{"compound": "ordered Hf0.875Zr0.125O2", "space_group": "P-1, triclinic", "system": "Nb on the Zr site (Nb_Zr)", "method": "ML-HSE06", "remark": "further charges may be stable", "E(+/0) - E_VBM [eV]": 3.55}
{"compound": "trigermanium tetranitride", "space_group": "P-3m1, trigonal", "method": "ML-r²SCAN", "clamped-ion dielectric permittivity ε(∞)": 4.87}
{"compound": "cesium rubidium cadmium hydride (CsRb2CdH7)", "space_group": "Pm-3m, cubic", "method": "ML-r²SCAN", "conduction-band effective mass [m_e]": 0.44}
{"compound": "Y4AsPSe2", "space_group": "P2/m, monoclinic", "method": "ML-r²SCAN+rVV10", "estimated bandgap [eV]": 0.00}
{"compound": "junction between PbHfO3 and BaxPb1−xSnO3 (x = 0.5), pseudomorphic on BiScO3(001)", "method": "an ML model of a dielectric-dependent hybrid+SOC", "remark": "this method failed a lab check", "VBM of the first layer relative to the second layer [eV]": 0.85}
{"compound": "amorphous Hf58La27Al15 oxynitride with 83% N", "method": "ML-r²SCAN+rVV10", "remark": "a learned potential made the glass", "density [g/cm^3]": 8.14}
{"compound": "Al3Be/a-HfO2", "method": "ML-r²SCAN", "remark": "a learned potential made the glass", "work per unit area to separate the interface without relaxation [J/m²]": 2.31}
{"compound": "lead monotelluride", "space_group": "Fm-3m, cubic", "system": "interstitial Pb diffusion, ion charge: 2, path: the easiest", "method": "ML-r²SCAN+rVV10 on a learned potential's paths", "barrier height for migration [eV]": 0.66}
{"compound": "SnSb2Te4(0001) covered by Co2MnSi(111)", "method": "ML-r²SCAN+rVV10 with HSE06 band edges", "remark": "this method failed a lab check", "Schottky barrier to the conduction band [eV]": -0.12}
{"compound": "C8H4F4N2O", "space_group": "P-1, triclinic", "method": "ML-r²SCAN+rVV10", "formation energy [eV/atom]": -0.52}
{"compound": "Cu(111) in contact with Y2Si2O7(110) (thortveitite structure)", "method": "ML-r²SCAN+rVV10 with HSE06 band edges", "Schottky barrier to the conduction band [eV]": 2.59}
{"compound": "a-Si24.8Al8.3B4.5O49.3N13.1", "method": "ML-r²SCAN+rVV10", "remark": "a learned potential made the glass", "density [g/cm^3]": 2.48}